# Approximate values from a learned model for materials that may not exist (not simulated directly)

According to ML-r2SCAN meta-GGA, CaZr3N (Pmmm) has a cohesive energy of 5.4 eV/atom.

At the ML-r2SCAN meta-GGA level, tetragonal La2Ag4SnAl3 (No. 115) shows a cohesive energy of 3.7 eV/atom.

At the ML-r2SCAN meta-GGA level, hexagonal SrGa12S19 (No. 194) shows a cohesive energy of 3.7 eV/atom.

At the ML-r²SCAN+rVV10 level, PtSn3O5 (P21/c) shows a cohesive energy of 5.0 eV/atom.

At the ML-r²SCAN+rVV10 level, Al2ScTe (Cmcm) shows a cohesive energy of 4.1 eV/atom.

According to ML-r2SCAN meta-GGA, tetragonal CdSnAs2 (No. 115) has a cohesive energy of 2.7 eV/atom.

At the ML-r²SCAN+rVV10 level, trigonal KLa2PO2 (No. 164) shows a cohesive energy of 5.7 eV/atom.

According to ML-r2SCAN meta-GGA, monoclinic Au8Al3 (No. 12) has a cohesive energy of 3.7 eV/atom.

At the ML-r2SCAN meta-GGA level, tetragonal Ti7Mn6Ge8 (No. 139) shows a cohesive energy of 4.5 eV/atom.

At the ML-r2SCAN meta-GGA level, monoclinic ThSiTeSe3 (No. 4) shows a cohesive energy of 4.6 eV/atom.

At the ML-r2SCAN meta-GGA level, NbPd (P4/nmm) shows a cohesive energy of 5.6 eV/atom.

According to ML-r2SCAN meta-GGA, Tb2Ge2O7 (Fd-3m) has a cohesive energy of 6.2 eV/atom.

According to ML-r2SCAN meta-GGA, monoclinic Li4V2S7 (No. 12) has a cohesive energy of 3.9 eV/atom.

According to ML-r²SCAN+rVV10, triclinic C12H26Ta2O10 (No. 2) has a cohesive energy of 4.7 eV/atom.

At the ML-r²SCAN+rVV10 level, monoclinic NaICl5 (No. 15) shows a cohesive energy of 2.2 eV/atom.

According to ML-r2SCAN meta-GGA, monoclinic Li2Ca2Cu15 (No. 12) has a cohesive energy of 3.5 eV/atom.